Estimates, from a fitted model

CuAl(AsS3)2 is characterized by a room-temperature ML-estimated melting point of 557 K.
OF -> ML-estimated T_m: 108 K